Rough figures, taken from calculations and perturbed at random

Q: What does approximate r2SCAN meta-GGA give for vacancy-mediated platinum diffusion on the tantalum sublattice in tantalum mononitride (TaN) (P-6m2) (WC-type)?
A: The 2D migration barrier in the (0 0 1) plane is 3.96 eV.

Q: What does approximate r2SCAN meta-GGA give for diffusion of interstitial carbon in aluminium arsenide (AlAs) (F-43m) (zinc-blende, q = -2)?
A: The three-dimensional migration energy is 0.6 eV.

Task: estimate the approximate r2SCAN meta-GGA result for vacancy-mediated nickel diffusion on the zinc sublattice in zinc telluride (ZnTe) (F-43m) (zinc-blende, q = -2, unpaired electrons: 2).
Answer: three-dimensional migration energy 1.21 eV

Q: What does approximate HSE06 hybrid DFT give for diffusion of interstitial bromine in elemental silicon (Si) (Fd-3m) (diamond-cubic, q = +1) (remark: The program warned of excitonic_instability at the lowest form or on the highest hop, so an electronic state may not be the lowest; At the highest saddle the closed shell isn't the lowest electronic state; If the spin changes on the way, to 2 unpaired electrons, the barrier in r2SCAN in the smaller cell could be as low as 1.60 eV)?
A: The three-dimensional migration energy is 2.37 eV.

Task: estimate the approximate r2SCAN meta-GGA result for Sn migration by the interstitial mechanism in HfO2 (P21/c) (monoclinic, charge +4).
Answer: 2D migration barrier in the (-1 0 2) plane 2.21 eV

Task: estimate the approximate r2SCAN meta-GGA result for diffusion of interstitial beryllium in germanium oxide (GeO₂) (P3₁21) (α-quartz, q = +2).
Answer: barrier to migration in the [0 0 1] direction 0.8 eV

Q: What does approximate r2SCAN meta-GGA give for vacancy-mediated nitrogen diffusion on the phosphorus sublattice in gallium(III) phosphide (GaP) (F-43m) (zinc-blende, q = +1) (remark: At the lowest form or the saddle a carrier is only weakly bound, and spreads over much of the supercell)?
A: The three-dimensional migration energy is 2.61 eV.

Q: What does approximate HSE06 hybrid DFT give for diffusion of interstitial sulfur in stannic oxide (SnO₂) (P4₂/mnm) (rutile, q = +2)?
A: The barrier to migration in the [0 0 1] direction is 0.98 eV.

Task: estimate the approximate r2SCAN meta-GGA result for diffusion of interstitial sulfur in germanium (Ge) (Fd-3m) (diamond-cubic, q = 0).
Answer: three-dimensional migration energy 1.37 eV

Task: estimate the approximate r2SCAN meta-GGA result for diffusion of interstitial magnesium in carborundum (SiC) (F-43m) (3C, q = +2).
Answer: three-dimensional migration energy 2.75 eV

Q: What does approximate r2SCAN meta-GGA give for diffusion of interstitial molybdenum in zinc(II) oxide (ZnO) (P6₃mc) (wurtzite, q = +4, unpaired electrons: 2) (remark: In r2SCAN a form with the displaced host atom further from the guest, or the host further rearranged, lies up to 0.8 eV below the lowest compact form)?
A: The 2D migration barrier in the (0 0 1) plane is 0.67 eV.

Task: estimate the approximate r2SCAN meta-GGA result for diffusion of interstitial indium in zinc(II) sulfide (ZnS) (F-43m) (zinc-blende, q = +1).
Answer: three-dimensional migration energy 0.5 eV

Task: estimate the approximate r2SCAN meta-GGA result for diffusion of interstitial bromine in aluminium oxide (Al₂O₃) (C2/m) (θ-phase, q = -1) (remark: In r2SCAN a form with the displaced host atom further from the guest, or the host further rearranged, lies up to 0.5 eV below the lowest compact form).
Answer: barrier to migration in the [0 1 0] direction 0.89 eV

Q: What does approximate r2SCAN meta-GGA give for P migration by the interstitial mechanism in Cu2O (Pn-3m) (cuprite, charge -1) (remark: 1 of the search's elastic bands or relaxations gave no result, which could hide a lower path; In r2SCAN the search met a form with two or more host atoms on other elements' sites, 1.6 eV under the path's top; The lowest form's or the saddle's largest moves, in the smaller cell and then in HSE06, add up to over 0.8 Å, so HSE06's value is less sure)?
A: The three-dimensional migration energy is 2.04 eV.

Task: estimate the approximate r2SCAN meta-GGA result for Pd migration by the interstitial mechanism in HfSiO4 (I41/amd) (zircon-type, charge +2).
Answer: barrier to migration in the [0 0 1] direction 0.95 eV

Q: What does approximate HSE06 hybrid DFT give for diffusion of interstitial titanium in gallium(III) arsenide (GaAs) (F-43m) (zinc-blende, q = +1, unpaired electrons: 3)?
A: The three-dimensional migration energy is 1.45 eV.

Q: What does approximate r2SCAN meta-GGA give for diffusion of interstitial molybdenum in calcium difluoride (CaF₂) (Fm-3m) (fluorite-type, q = +2) (remark: r2SCAN's barrier changed by -0.50 eV from the smaller supercell to the larger, so it may not be converged in the cell's size; The program warned of excitonic_instability at the lowest form or on the highest hop, so an electronic state may not be the lowest; At the highest saddle the closed shell isn't the lowest electronic state; If the spin changes on the way, to 2 unpaired electrons, the barrier in r2SCAN in the smaller cell could be as low as 3.77 eV; If the spin changes on the way, to 4 unpaired electrons, the barrier in r2SCAN could be as low as 2.74 eV; If the spin changes on the way, to 4 unpaired electrons, the barrier in HSE06 could be as low as 2.74 eV)?
A: The three-dimensional migration energy is 4.31 eV.

Task: estimate the approximate HSE06 hybrid DFT result for diffusion of interstitial tungsten in titania (TiO₂) (I4₁/amd) (anatase, q = +6) (remark: In r2SCAN a form with the displaced host atom further from the guest, or the host further rearranged, lies up to 0.5 eV below the lowest compact form).
Answer: three-dimensional migration energy 2.86 eV

Task: estimate the approximate r2SCAN meta-GGA result for diffusion of interstitial antimony in yttrium(III) oxide (Y₂O₃) (Ia-3) (bixbyite, q = +5) (remark: r2SCAN's barrier changed by -0.42 eV from the smaller supercell to the larger, so it may not be converged in the cell's size; In r2SCAN a form with the displaced host atom further from the guest, or the host further rearranged, lies up to 0.3 eV below the lowest compact form).
Answer: three-dimensional migration energy 1.78 eV

Task: estimate the approximate r2SCAN meta-GGA result for Si migration by the interstitial mechanism in WSe2 (P63/mmc) (bulk 2H, charge 0).
Answer: 2D migration barrier in the (0 0 1) plane 1.33 eV

Task: estimate the approximate r2SCAN meta-GGA result for diffusion of interstitial carbon in yttrium trifluoride (YF₃) (Pnma) (orthorhombic, q = +4).
Answer: barrier to migration in the [0 1 0] direction 2.18 eV

Task: estimate the approximate HSE06 hybrid DFT result for diffusion of interstitial copper in gallia (Ga₂O₃) (C2/m) (β-phase, q = +2, unpaired electrons: 1).
Answer: barrier to migration in the [0 1 0] direction 0.34 eV

Task: estimate the approximate r2SCAN meta-GGA result for vacancy-mediated vanadium diffusion on the aluminum sublattice in aluminium (Al) (Fm-3m) (fcc).
Answer: three-dimensional migration energy 1.88 eV

Q: What does approximate r2SCAN meta-GGA give for diffusion of interstitial sulfur in SiGe (F-43m) (ordered zinc-blende, q = 0) (remark: The program warned of excitonic_instability at the lowest form or on the highest hop, so an electronic state may not be the lowest; At the highest saddle the closed shell isn't the lowest electronic state)?
A: The three-dimensional migration energy is 1.96 eV.